# Surrogate-model predictions for known or invented materials

Al0.5Ga0.5N/In0.125Al0.875N on GaN(0001) / ML-HSE06 with spin–orbit coupling (remark: this method failed a lab check) / valence band offset of Al<sub>0.5</sub>Ga<sub>0.5</sub>N with respect to In<sub>0.125</sub>Al<sub>0.875</sub>N 0.11 eV
WS<sub>2</sub> monolayer supported on Ni (110) / ML-r²SCAN+rVV10 / unrelaxed W<sub>sep</sub> 1.48 J/m²
SnSe<sub>2</sub> monolayer supported on Ti<sub>3</sub>C<sub>2</sub>Cl<sub>2</sub> / ML-r²SCAN+rVV10 / unrelaxed W<sub>sep</sub> 0.23 J/m²
RbErBeCl<sub>6</sub> (space group P3) / ML-HSE06, on the structure from r²SCAN+rVV10 / ε<sub>∞</sub> (HSE06) 2.60
ZnSiAs<sub>2</sub> (space group Pna2<sub>1</sub>), Si<sub>As</sub> defect / ML-HSE (remark: further charges may be stable) / ε(0/−1) − E<sub>v</sub> 0.24 eV
InTiWN2 (space group P4mm) / ML-GGA-PBEsol / predicted energy gap 0.00 eV
TiS<sub>2</sub> (space group P-3m1), N<sub>S</sub> defect / ML-r²SCAN+rVV10 with HSE06 band edges (remark: further charges may be stable) / ε(0/−1) − E<sub>v</sub> 0.00 eV
Zn<sub>3</sub>SeS<sub>2</sub> (space group P3m1) / ML-HSE / predicted energy gap 2.73 eV
SrSe (100)/Ba<sub>3</sub>P<sub>2</sub>O<sub>8</sub> (0001) junction, coincidence cell 2 / ML-r²SCAN+rVV10 (remark: this method failed a lab check) / W<sub>sep</sub> 0.38 J/m²
CsCo<sub>2</sub>Al<sub>9</sub> (space group Amm2), (122)-oriented surface / an ML model of the study of adsorption in HSE06+D4 (starting from r²SCAN's structures) / E<sub>ads</sub> of H<sub>2</sub>O (HSE06+D4) -0.81 eV
Th<sub>2</sub>Se<sub>5</sub> (space group Pbcn), Sb<sub>Th</sub> defect / an ML model of the study of a defect (r²SCAN, against HSE06's band edges) (remark: further charges may be stable) / defect formation energy for a midgap Fermi level, minimized over the allowed atomic chemical potentials 0.61 eV
TiHfNOF<sub>9</sub> (space group P2<sub>1</sub>2<sub>1</sub>2<sub>1</sub>) / ML-GW (G0W0 from r²SCAN) / predicted energy gap 7.86 eV
CuTi₃B₄C (space group P6̄m2) / ML-r²SCAN / formation energy -0.81 eV/atom
amorphous Se<sub>0.82</sub>Sn<sub>0.14</sub>Sb<sub>0.04</sub> / ML-r²SCAN with HSE06's shift (remark: a learned potential made the glass; this method failed a lab check) / predicted Tauc gap energy E<sub>T</sub> 1.26 eV
Hf<sub>3</sub>Pt<sub>8</sub>Zn (space group R3m) / ML-r²SCAN / unscreened plasma frequency 3.21 eV
CsTi<sub>17</sub>Ta<sub>3</sub>C<sub>14</sub>O<sub>10</sub> (space group P-3m1) / ML-r²SCAN / formation energy -1.77 eV/atom